Task: estimate the ML-r²SCAN+rVV10 with HSE06 band edges result for I-42d AgAlTe2(101) on P63/mmc MoSe2(0001).
Answer: valence-band offset (AgAlTe$_{2}$ minus MoSe$_{2}$) 0.1 eV

Q: What does ML-r²SCAN+rVV10 give for calcium bismuth sulfide (Ca$_{7}$Bi$_{2}$S$_{10}$) [P-1]?
A: The α$_{V}$/3 at 300 K is 13 ppm/K.

Task: estimate the ML-r2SCAN result for ThRuAsO [P-6m2].
Answer: predicted band-gap energy 0.0 eV

Q: What does ML-r²SCAN+rVV10 give for Im-3 IrP3(100) on Immm V3B4(110) (remark: this method failed a lab check)?
A: The ideal work of separation is 2.9 J/m2.

Q: What does ML-r2SCAN give for Ba$_{2}$Pt$_{4}$GeSi$_{3}$ [Immm]?
A: The predicted band-gap energy is 0.0 eV.

Task: estimate the ML-r2SCAN result for the Mg-Ga-Ag-Pd compound MgGaAgPd$_{8}$ [Immm].
Answer: heat of formation -0.3 eV/atom

Q: What does ML-GW (G0W0 from r²SCAN) give for BaYBS$_{4}$ [P2$_{1}$/m]?
A: The predicted band-gap energy is 3.5 eV.

Q: What does ML-r2SCAN give for the Au-Rh-Sn compound AuRhSn [P-62m]?
A: The bulk modulus B$_{0}$ is 151 GPa.